Approximate values from a learned model for possibly hypothetical materials (not first-principles results):

TiSi(001)/RbF(100) interface by ML-r2SCAN+rVV10 with HSE06 band edges (remark: this method failed a lab check) -> ΦBn 1.11 eV
tetragonal AlMn6La12 (space group P4/n) by ML-r2SCAN meta-GGA -> shear modulus 15.2 GPa
a-As17Ge5Al6Te72 by an ML model of a learned potential -> density (d) 5.39 g/cm3
amorphous 35.1B2O3–47.3SiO2–17.6P2O5 (mol%) by ML-r2SCAN+rVV10 (remark: a learned potential made the glass) -> Young's modulus 44.5 GPa
tetragonal ZnLaAsO (space group P4/nmm), lithium on the zinc site by ML-DD-RSH-CAM (remark: further charges may be stable) -> acceptor ionization energy (-/0) 0.00 eV
CoGa/diamond(100) interface by ML-r2SCAN meta-GGA -> interfacial energy 3.80 J/m²
AuCu on CdTe(001) by ML-r2SCAN meta-GGA -> interfacial energy 0.73 J/m²
tetragonal Al4PtRh3 (space group P4/mmm) by ML-r2SCAN meta-GGA -> Drude plasma frequency 4.98 eV
β-Al0.5In0.25Ga1.25O3/β-Ga0.75Al1.25O3, pseudomorphic on β-Al0.5In0.25Ga1.25O3(010) by an ML model of a dielectric-dependent hybrid + spin-orbit coupling (remark: this method failed a lab check) -> conduction band step from β-Al0.5In0.25Ga1.25O3 to β-Al1.25Ga0.75O3 1.03 eV
K0.5Na0.5Ta0.5Nb0.5O3/PbZrO3, pseudomorphic on LaGaO3(001) by an ML model of a dielectric-dependent hybrid + spin-orbit coupling (remark: this method failed a lab check) -> conduction band step from K0.5Na0.5Ta0.5Nb0.5O3 to PbZrO3 0.78 eV
amorphous 42.6Al2O3–21.3Sc2O3–21.3TiO2–14.8SiO2 (mol%) by an ML model of a learned potential -> density (d) 3.24 g/cm3
V-terminated aluminium diboride-type VB2(0001) covered by Ni(001) by ML-r2SCAN+rVV10 (remark: this method failed a lab check) -> work of separation 5.66 J/m²